Machine-learning estimates for possibly hypothetical materials (not simulated directly):

* monolayer PtSe2 on ZrC(100): ML-r2SCAN+rVV10 with HSE06 band edges (remark: this method failed a lab check) n-type Schottky barrier height 0.5 eV
* a-Y0.57B0.29Na0.11Ti0.03O1.41: ML-r2SCAN+rVV10 (remark: a learned potential made the glass) formation energy per atom (E_form) -3.4 eV per atom